Estimates for ideal, clean interfaces

1. K(110) on a rutile-structured OsO₂(110) substrate: ML-r2SCAN+rVV10 (remark: this method has passed no lab check, and failed one on pairs that react) interfacial work of separation 1.42 J m-2
2. R-3m Bi(01-12) on P41212 TeO2(101): ML-r2SCAN+rVV10 (remark: this method failed a lab check: work of separation) interfacial work of separation 0.36 J m-2
3. I4₁/amd TiO₂(101)/P2₁/m PbTi₃O₇(100) stack: ML-r2SCAN+rVV10 interfacial work of separation 1.2 J m-2
4. Pm3̄m YPt₃(110)/P6₃/mmc LaSeF(101̄0) stack: ML-r2SCAN+rVV10 (remark: this method failed a lab check: work of separation) interfacial work of separation 1.25 J m-2
5. F-43m NiMnSb(110) on I4/mmm Pt2Si(100): ML-r2SCAN+rVV10 interfacial work of separation 2.49 J m-2
6. Pm3̄m ScAl₃(111)/R3̄ ZnTiO₃(0001) stack: ML-r2SCAN+rVV10 (remark: this method failed a lab check: work of separation) interfacial work of separation 1.48 J m-2
7. P6₃/mcm Hf₅Ge₃(101̄0)/Fd3̄m ZrW₂(110) stack: ML-r2SCAN+rVV10 interfacial work of separation 6.15 J m-2
8. Sc(0001) on Sr-ended SrVO3(001) (cubic perovskite structure): ML-r2SCAN+rVV10 (remark: this method has passed no lab check, and failed one on pairs that react) interfacial work of separation 1.98 J m-2
9. Pm-3m SmRh(111) on Cmc21 Si2N2O(100): ML-r2SCAN+rVV10 (remark: this method failed a lab check: work of separation) interfacial work of separation 3.29 J m-2
10. P2₁3 RhSi(110)/Fm3̄m LaTe(100) stack: ML-r2SCAN+rVV10 interfacial work of separation 1.85 J m-2
11. Imm2 Cu₂SnTe₃(121)/Imm2 Cu₂GeTe₃(121) stack: ML-r2SCAN+rVV10 interfacial work of separation 1.08 J m-2
12. I4/mcm Nb₅Ge₃(101)/C2/m TiO(001) stack: ML-r2SCAN+rVV10 interfacial work of separation 2.66 J m-2
13. Pa3̄ PdSb₂(110)/Im3̄ CoSb₃(110) stack: ML-r2SCAN+rVV10 (remark: this method failed a lab check: work of separation) interfacial work of separation 1.73 J m-2
14. I4/mcm Fe2B(001) on P-3m1 MgI2(0001): ML-r2SCAN+rVV10 (remark: this method failed a lab check: work of separation) interfacial work of separation 0.25 J m-2
15. Pm3̄m YZn(111)/P3̄m1 NiTe₂(0001) stack: ML-r2SCAN+rVV10 interfacial work of separation 2.3 J m-2
16. Fm3̄m Ir(111)/Pbcn V₂C(110) stack: ML-r2SCAN+rVV10 interfacial work of separation 6.02 J m-2
17. I4/mmm NbPd₃(001)/Fd3̄m MgCu₂(110) stack: ML-r2SCAN+rVV10 interfacial work of separation 3.49 J m-2
18. P42/nmc ZrO2(100) on Pna21 BeSiN2(010): ML-r2SCAN+rVV10 interfacial work of separation 2.26 J m-2
19. C2/m Al₂O₃(100)/Aem2 Bi₂TeO₅(100) stack: ML-r2SCAN+rVV10 interfacial work of separation 0.5 J m-2
20. Pnma ZrGe(010)/Fd3̄m Ge(100) stack: ML-r2SCAN+rVV10 (remark: this method failed a lab check: work of separation) interfacial work of separation 1.97 J m-2
21. Cmcm Fe₃Al₂Si₄(001)/Im3̄m Mo(110) stack: ML-r2SCAN+rVV10 interfacial work of separation 4.45 J m-2
22. Pm3̄m HoMg(100)/R3̄m LiPb(112̄0) stack: ML-r2SCAN+rVV10 interfacial work of separation 1.67 J m-2
23. Fm3̄m Pt(100)/P1̄ CaGe₂O₅(100) stack: ML-r2SCAN+rVV10 (remark: this method failed a lab check: work of separation) interfacial work of separation 1.23 J m-2
24. P4/mmm MnPt(001) on Fm-3m MgS(100): ML-r2SCAN+rVV10 (remark: this method failed a lab check: work of separation) interfacial work of separation 1.1 J m-2
25. Zn(0001) on a Ta-terminated aluminium diboride-structured TaB₂(0001) substrate: ML-r2SCAN+rVV10 (remark: this method has passed no lab check, and failed one on pairs that react) interfacial work of separation 3.36 J m-2
26. Im-3m Li(110) on P63/mmc Sr(10-11): ML-r2SCAN+rVV10 interfacial work of separation 0.84 J m-2
27. Fm3̄m CdF₂(110)/I4₁/amd TiO₂(101) stack: ML-r2SCAN+rVV10 interfacial work of separation 1.3 J m-2
28. R3̄m NiCl₂(0001)/P6₃mc PbI₂(0001) [4H polytype] stack: ML-r2SCAN+rVV10 interfacial work of separation 0.18 J m-2
29. R3̄m RbLaO₂(101̄4)/Pna2₁ ZnCl₂(100) stack: ML-r2SCAN+rVV10 interfacial work of separation 1.05 J m-2
30. P4/nmm CaHCl(001) on R-3c TeO3(01-12): ML-r2SCAN+rVV10 interfacial work of separation 0.57 J m-2
31. P4/nmm SrTiN₂(001)/R3̄m NaErS₂(0001) stack: ML-r2SCAN+rVV10 interfacial work of separation 0.74 J m-2
32. Ni(001) on a wurtzite-structured AlN(112̄0) substrate: ML-r2SCAN+rVV10 (remark: this method failed its lab check) interfacial work of separation 2.48 J m-2